Approximate values: calculated results with some random noise added.

Based on approximate r2SCAN+rVV10 with HSE06 band edges, the valence offset (film less substrate) for Ba₂HfS₄(001) on top of CdAs₂O₆(101̄2) is estimated at about 2.01 eV.
In the case of an YOI/MoTe₂ van der Waals heterostructure (remark: this method failed a lab check: barrier for holes), the hole barrier from the lower sheet into the upper from approximate r2SCAN+rVV10 with HSE06 band edges is 0.96 eV.
For the Cl-decorated W Σ9(114) grain boundary (GB variant 2, interstitial site 2 plus the roomy substitutional site), we find the approximate r2SCAN (Ansatz, on a learned potential's structure, coarse mesh, spin orbit: True) segregation energy per defect to be -2.99 eV.
If approximate HSE06 + SOC is used for InP0.375Sb0.625/InP0.125Sb0.875 on In0.5625Al0.4375Sb(001), the resulting electron barrier from the first layer into the second is 0.3 eV.
The approximate PBE0 binding energy (positive if they attract) (v_Hf(-4) + v_O(+2) → v_Hf–v_O(-2)) for a vacancy–vacancy defect pair (v_Hf–v_O) in hafnon (HfSiO₄) (remark: v_Hf(-4) may not be converged) is 3.7 eV.
